Estimates, from a fitted model

# ML-estimated C11 [GPa]; ML-estimated rigidity [GPa]; ML-estimated enthalpy of formation [eV/at.]
Al0.96Sc0.04N 360 117 -1.65
Ag0.95Au0.05 130 31.8 0.00
KCl0.54Br0.46 38 8.6 -2.17
N3Si2 440 144 -1.15
ErIO 120 25.2 -2.99
YbPt2B2 240 52 -0.70
Al2As3B 150 55 -0.33
MnSiCu2 150 48.0 -0.13
cubic CrCoPt (space group Fm-3m) 280 99 -0.14
LiBrO3 67 19.4 -0.74
Mo0.05W0.95 520 161 -0.02
PtFe10Ni2 180 59 -0.05
Pb0.92Mn0.08O2 170 48.7 -1.02
Ba3Te 32 11.0 -1.02
La3SiH9O11 110 28.5 -2.23
La0.9Eu0.1Ru4As12 230 75 -0.50